| Compound | Space group | Method | Below-bandgap Fresnel reflectance |
|---|---|---|---|
| TbInV2O8 | R-3m | ML-hybrid DFT (HSE06) | 0.102 |